Estimates for ideal, clean interfaces

Within ML-r2SCAN+rVV10, the cubic Co2MnSi(111)/cubic Cu3Au(111) interface is found to have a work of separation of 3.11 J/m².
Within ML-r2SCAN+rVV10, the α-Ta(100)/tetragonal SrNb4O6(001) interface is found to have a work of separation of 2.22 J/m².